Estimates for ideal, clean interfaces

Task: estimate the estimated r²SCAN+rVV10 result for Pm-3n V3Ge(100) on I4/mcm Co2B(101).
Answer: work of separation per unit area 4.57 J/m²

Q: What does estimated r²SCAN+rVV10 give for fcc Co (110) on a cubic V₃Sb (110) substrate?
A: The work of separation per unit area is 5.49 J/m².

Task: estimate the estimated r²SCAN+rVV10 result for Fm-3m LaMg3(100) on F-43m AlP(110) (remark: this method failed a lab check: work of separation).
Answer: work of separation per unit area 1.5 J/m²

Q: What does estimated r²SCAN+rVV10 give for L21 Co₂MnAl (100) on a tetragonal VNi₃ (101) substrate?
A: The work of separation per unit area is 4.91 J/m².

Q: What does estimated r²SCAN+rVV10 give for cubic Sr₃SnO (100) on a cubic Ni₃Ge (100) substrate?
A: The work of separation per unit area is 2.82 J/m².

Q: What does estimated r²SCAN+rVV10 give for tetragonal TiAl₃ (001) on a tetragonal GeO₂ (100) substrate (remark: this method failed a lab check: work of separation)?
A: The work of separation per unit area is 3.36 J/m².

Task: estimate the estimated r²SCAN+rVV10 result for P4/mmm NbRu(111) on Pnma IrSi(101).
Answer: work of separation per unit area 4.38 J/m²

Q: What does estimated r²SCAN+rVV10 give for C15 HfMo₂ (111) on a hexagonal Ta₂GaC (0001) substrate?
A: The work of separation per unit area is 6.26 J/m².